At the ML-r²SCAN+rVV10 level, MnBiS₄ (C2/m, No. 12) shows a vibrational free energy (100 K) of 33.0 meV/atom.
At the ML-r²SCAN+rVV10 with HSE06 band edges level, a La substitutional on Cd in MgCd₂ZnTe₄ (I4̄, No. 82) (in the growth that favours it most) (remark: further charges may be stable) shows a formation energy with Fermi level at valence band top (charge 0) of 2.36 eV.
At the ML-DFT-r2SCAN level, MnFeNi₃Pd₃ (P2₁/m, No. 11) shows an elastic constant (C66) of 100.1 GPa.
According to ML-DFT-r2SCAN, CuZn₈ (C2/m, No. 12) has a plasmonic quality −ε1/ε2 at 633 nm of 0.74.